These calculated values have been blurred a little, so none is exact.

Question: For the In$_{Ga}$–Li$_{i}$ center in wurtzite GaN, what is the binding energy of the complex (positive = bound) for Fermi level at the conduction band minimum in approximate HSE06? Answer: about -0.1 eV.
The band offset CBM(Ga$_2$AsP) − CBM(PrOI) obtained with approximate r²SCAN+rVV10 with HSE06 band edges for the tetragonal Ga$_2$AsP(100) [zincblende (110)]/tetragonal PrOI(001) heterojunction (remark: 4f levels left out) is -1.06 eV.
With approximate r²SCAN+rVV10 with HSE06 band edges, the band offset VBM(WSi$_2$N$_4$) − VBM(GeS) for the 2D heterostructure GeS/WSi$_2$N$_4$ (remark: this method failed a lab check: barrier for holes) is about -0.3 eV.
Density functional theory with approximate HSE06 puts the binding energy of the complex (positive = bound) for Fermi level in the middle of the gap for the Bi$_{Ge}$–Si$_{Ge}$ center in diamond-cubic Ge (Fd$\bar{3}$m, #227) at -0.2 eV.
With approximate r²SCAN+rVV10 with HSE06 band edges, the band offset CBM(MgAs$_4$) − CBM(Ba$_2$TiO$_4$) for the tetragonal MgAs$_4$(100)/β-Ba$_2$TiO$_4$(10$\bar{1}$) heterojunction is about -1.5 eV.
Question: For Be in place of Ge or Si at the interface of Ge on Si(001) (0.84×10¹⁴ per cm²), what is the E$_{seg}$ (from bulk Ge) in approximate r²SCAN? Answer: about 0.22 eV.
Evaluating the band offset CBM(YF$_3$) − CBM(ZnTe) for the orthorhombic YF$_3$(010)/zinc-blende ZnTe(110) heterojunction with approximate r²SCAN+rVV10 with HSE06 band edges gives about 2.60 eV.
When substitutional Mg on Ge or Si sites at the Ge/Si$_{0.25}$Ge$_{0.75}$(001) interface (0.79·10¹⁴ at./cm²) (remark: the alloy is an ordered stand-in) is treated with approximate r²SCAN, the interfacial segregation energy relative to bulk Si$_{0.25}$Ge$_{0.75}$ is -0.27 eV.
If approximate r²SCAN+rVV10 with HSE06 band edges is used for the cubic NiAl(110)/trigonal BaZnO$_2$(01$\bar{1}$2) interface (remark: this method failed a lab check: a barrier's change between two metals on one substrate), the resulting hole injection barrier is about 2.98 eV.
